Pm-3m LuMg(111)/Cmcm Ta<sub>3</sub>N<sub>5</sub>(001) / ML-r2SCAN+rVV10 with HSE06 band edges (remark: this method failed a lab check) / Schottky barrier Φ<sub>n</sub> 0.00 eV
P6222 NbGe2(0001) on I-4 ZnAl2Se4(100) / ML-r2SCAN+rVV10 with HSE06 band edges (remark: this method failed a lab check) / Schottky barrier Φ<sub>n</sub> 1.50 eV
R-3m As(0001)/Fm-3m Li<sub>3</sub>Sb(111) / ML-r2SCAN+rVV10 with HSE06 band edges (remark: this method failed a lab check) / Schottky barrier Φ<sub>n</sub> 1.16 eV
Ccce AuSn<sub>4</sub>(010)/Pbcn AlTaO<sub>4</sub>(001), fit 2 / ML-r2SCAN+rVV10 with HSE06 band edges (remark: this method failed a lab check) / Schottky barrier Φ<sub>n</sub> 0.48 eV